Estimates, from a fitted model

Columns: ML-estimated specific resistance [μΩ-cm]; ML-estimated volume per atom [Å³]; ML-estimated Young modulus [GPa]; ML-estimated characteristic Debye temperature [K]; ML-estimated heat conductivity [W/(m K)]
BaCu2Si | 45.7, 21.4, 69, 239, 18.6
Nd2TlPd2 | 60, 23.4, 79, 193, 13.3
Ta7Co3B8 | 47.9, 10.77, 497, 564, 25.3
SrSi2Os2 (space group I4/mmm) | 71, 17.99, 179, 308, 17.1
Zr2Ge | 36.5, 19.82, 214, 400, 28.4
As0.21Fe2P1.79Sr | 102, 16.94, 137, 389, 4.35
BiSb (bismuth antimonide) | 84, 33.1, 46.8, 154, 10.5
Co0.86P0.75Te0.25 (space group P63/mmc) | 63, 13.62, 202, 423, 16.1